Surrogate-model predictions

| Formula | Functional | Remark | Work of separation [J/m²] |
|---|---|---|---|
| TiTe2(0001) on a Li2Se(111) substrate | ML-predicted r2SCAN+rVV10 | this method failed a lab check: work of separation | 0.3 |
| TaN(11-20) (P-62m) on a W5Si3(110) substrate | ML-predicted r2SCAN+rVV10 | - | 3 |
| Cu3Au(100) on an Os(0001) substrate | ML-predicted r2SCAN+rVV10 | - | 4.3 |
| La(001) on NiSi2(110) (fluorite structure) | ML-predicted r2SCAN+rVV10 | this method has passed no lab check, and failed one on pairs that react | 2.8 |
| Pm-3m BaSnO3(100) on Pm-3m TlBr(110) | ML-predicted r2SCAN+rVV10 | - | 0.6 |
| Rh(110) on a CuBS2(101) substrate | ML-predicted r2SCAN+rVV10 | this method failed a lab check: work of separation | 2.3 |
| P-3m1 Ti2O(01-11) on P42/mnm MoO2(101) | ML-predicted r2SCAN+rVV10 | - | 3.2 |
| LaGa2(0001) on a Hf2N2S(0001) substrate | ML-predicted r2SCAN+rVV10 | this method failed a lab check: work of separation | 2 |
| SnO2(101) on a Te(10-10) substrate | ML-predicted r2SCAN+rVV10 | - | 0.5 |
| GaSb(110) on a Rh2S3(010) substrate | ML-predicted r2SCAN+rVV10 | - | 1.4 |
| Ti2AlC(0001) on a WB(001) substrate | ML-predicted r2SCAN+rVV10 | - | 5.4 |
| Fm-3m Mg2Sn(111) on R-3m LiCoO2(0001) | ML-predicted r2SCAN+rVV10 | - | 1.3 |
| Al(100) on a ThN(111) substrate | ML-predicted r2SCAN+rVV10 | - | 2.7 |
| Fe(110) in contact with Si-ended 312 MAX-structured Ti3SiC2(0001) | ML-predicted r2SCAN+rVV10 | this method has passed no lab check, and failed one on pairs that react | 4.5 |
| Ti3AlN(110) on a LiCoO2(10-14) substrate | ML-predicted r2SCAN+rVV10 | this method failed a lab check: work of separation | 3.9 |
| Bi(0001) on Sc2Si2O7(110) (thortveitite structure) | ML-predicted r2SCAN+rVV10 | this method failed a lab check: a work of adhesion's change between two substrates | 0.3 |
| Pt2Si(101) on a Pt2Te3(0001) substrate | ML-predicted r2SCAN+rVV10 | - | 1.6 |
| GdScO3(110) on an AlAs(110) substrate | ML-predicted r2SCAN+rVV10 | - | 1 |
| I4/mmm NbGa3(101) on C2/m Nb6C5(110) | ML-predicted r2SCAN+rVV10 | - | 3.2 |
| Na(111) on a rhombohedral BaTiO3(11-20) substrate | ML-predicted r2SCAN+rVV10 | this method failed a lab check: work of separation | 0.8 |
| CuPd(110) in contact with GeO2(100) (rutile type) | ML-predicted r2SCAN+rVV10 | this method failed a lab check: a work of adhesion's change between two substrates | 0.8 |
| Rh(111) in contact with B-ended rhenium diboride-structured ReB2(0001) | ML-predicted r2SCAN+rVV10 | this method has passed no lab check, and failed one on pairs that react | 4 |
| LaRhO3(110) on an ε-GaSe(0001) substrate | ML-predicted r2SCAN+rVV10 | - | 0.5 |
| Co2MnGa(111) on a Pt(110) substrate | ML-predicted r2SCAN+rVV10 | - | 5.3 |
| Pm-3m VIr3(110) on R-3c NdAlO3(10-14) | ML-predicted r2SCAN+rVV10 | this method failed a lab check: work of separation | 2.3 |
| LaRu2(110) on a Bi(01-12) substrate | ML-predicted r2SCAN+rVV10 | - | 2.3 |
| Fd-3m TiW(110) [bcc (110)] on Pm-3m LaCd(110) | ML-predicted r2SCAN+rVV10 | - | 2.6 |
| TiTc(100) on a FeAl3Si2(001) substrate | ML-predicted r2SCAN+rVV10 | - | 5.2 |
| Pm-3m LaZn(110) on C2/c BiVO4(010) | ML-predicted r2SCAN+rVV10 | this method failed a lab check: work of separation | 2.1 |
| Cmcm NbB(001) on Fm-3m HoTe(100) | ML-predicted r2SCAN+rVV10 | - | 2.3 |
| NbTe2(10-1) on a CaWO4(001) substrate | ML-predicted r2SCAN+rVV10 | this method failed a lab check: work of separation | 0.3 |
| Fm-3m LaSb(100) on P63/mmc WS2(0001) | ML-predicted r2SCAN+rVV10 | this method failed a lab check: work of separation | 0.4 |